ML estimates for materials that may not exist (not first-principles results)

an ML model of a learned potential run on a-Ge–Sb–Se–S (14 at.% Ge, 17 at.% Sb, 47 at.% Se and 22 at.% S) finished: density = 4.1 g/cm³
an ML model of a learned potential run on amorphous As84Y16 oxynitride with 7% N finished: density = 3.9 g/cm³
an ML model of a learned potential run on amorphous Al45Si44Ti11 oxynitride with 14% N finished: density = 2.7 g/cm³
an ML model of a learned potential run on a-Ga–Ge–As–Te–Se (41 at.% Ga, 5 at.% Ge, 18 at.% As, 19 at.% Te and 17 at.% Se) finished: density = 4.9 g/cm³
an ML model of a learned potential run on amorphous As32Si7Se61 finished: density = 4.0 g/cm³
an ML model of a learned potential run on a-Si0.58Al0.22Ta0.2Ox finished: density = 3.3 g/cm³
an ML model of a learned potential run on a-As–Sb–S (23 at.% As, 9 at.% Sb and 68 at.% S) finished: density = 3.0 g/cm³
an ML model of a learned potential run on a-Ga–Al–Ge–Te–Se (23 at.% Ga, 18 at.% Al, 18 at.% Ge, 31 at.% Te and 10 at.% Se) finished: density = 4.7 g/cm³